Neither calculated nor measured, every value below is a machine-learned model's estimate of what the named method would find. Some random noise has been added.

Going by ML-r2SCAN+rVV10, the interfacial work of separation for Sb(0001) on ζ-Fe2N-type W2C(111) with C at a dose of 7.5e14 cm^-2 between them (remark: this method has passed no lab check, and failed one on pairs that react) should be about 0.9 J/m².
Next is the Ta(110)/Ti2N(111) (anti-rutile structure) boundary decorated with Si at a coverage of 0.62 ML (remark: this method has passed no lab check, and failed one on pairs that react), where ML-r2SCAN+rVV10 puts the relaxed separation work at about 2.7 J/m².
With ML-r2SCAN, the work of separation (relaxed separated slabs minus the joined interface, per unit area, with the impurity on its preferred side) for the In(101)/TaN-ended Ta2N(-12-11) (ε-Fe2N structure) interface with C at 0.45 monolayer coverage (remark: not checked against measurements) is about 0.7 J/m².
Using ML-r2SCAN+rVV10, we find that the work of separation for rock salt-type MgO(110) coated with W(110), with H impurities at 1.3e15 cm⁻² at the boundary (remark: this method failed a lab check: a work of adhesion's change between two substrates) is about 0.9 J/m².
The ML-r2SCAN relaxed work of adhesion for an interface holding a sheet density of 1.2e15 F atoms per cm² between Re(0001) and tungsten carbide-type MoC(10-10) (remark: not checked against measurements) is 0.1 J/m2.
Within ML-r2SCAN, the relaxed film-substrate work of separation for a layer of Ag(111) on a substrate of tetragonal zirconia-type ZrO2(001) with F at 10.8 atoms per nm² sandwiched between them (remark: not checked against measurements) comes to 1.1 J/m².
Modelling Bi(0001) bonded to Ti2N(111) (anti-rutile structure) with Cr at 2.00 monolayer coverage in between (remark: this method has passed no lab check, and failed one on pairs that react) with ML-r2SCAN+rVV10, one finds that the impurity-modified work of separation is about 2.3 J/m².
If ML-r2SCAN is used for In(101) on rock salt-type LiF(001) with Zr at a coverage of 1/2 ML where the two meet (remark: not checked against measurements), the resulting relaxed work of separation (impurity left on the energetically preferred surface) is about 0.4 J/m2.
ML-r2SCAN puts the relaxed adhesion energy (work per area to split the interface, minimized over which surface keeps the impurity) for the Rh(001)/BaWO4(001) (scheelite structure) boundary decorated with P at a dose of 9.5e14 cm^-2 (remark: not checked against measurements) at 0.1 J/m².
The entry for an overlayer of Os(0001) on PtCoO2(01-12) (delafossite structure) with 1.3e15 atoms/cm² of S at the buried interface (remark: not checked against measurements) records the ML-r2SCAN work of adhesion (energy per area to part the interface into relaxed surfaces, leaving the impurity where the energy is lower) as 0.34 J/m2.
The ML-r2SCAN+rVV10 relaxed work of separation (cost per unit area of detaching the film, with the impurity on the more favourable face) for HfO2(111) (baddeleyite structure) covered first with S at 0.25 monolayer coverage and then with Au(001) (remark: this method failed a lab check: a work of adhesion's change between two substrates) is about 0.7 J/m2.
ML-r2SCAN relaxed adhesion energy (work per area to split the interface, minimized over which surface keeps the impurity) for WO3(001) (monoclinic tungsten trioxide structure) covered first with O impurities at 1.3e15 cm⁻² and then with Co(0001) (remark: not checked against measurements): about 0.0 J/m2.
According to ML-r2SCAN, the relaxed work of adhesion for the interface between NiAl(110) and fluorite-type NiSi2(110) containing Cl at 6.8 atoms per nm² (remark: not checked against measurements) equals about 0.2 J/m2.
The entry for the Mo(110)/baddeleyite-type HfO2(111) boundary decorated with 2.1 O atoms per square nanometre (remark: this method failed a lab check: a work of adhesion's change between two substrates) records the ML-r2SCAN+rVV10 relaxed separation work as 1.7 J/m².
If you need the film-substrate work of separation (including relaxation, with the impurity remaining on the surface where it is more stable) for Hf-ended HfB2(0001) (aluminium diboride structure) covered first with 6.9e14 S atoms per square centimetre and then with Sb(0001) (remark: this method has passed no lab check, and failed one on pairs that react), ML-r2SCAN+rVV10 gives 0.4 J/m².
The predicted relaxed film-substrate work of separation for the interface between AgMg(110) and Mg-ended MgB2(0001) (aluminium diboride structure) containing Zr at a coverage of 0.92 ML (remark: not checked against measurements), using ML-r2SCAN, is 2.57 J/m².
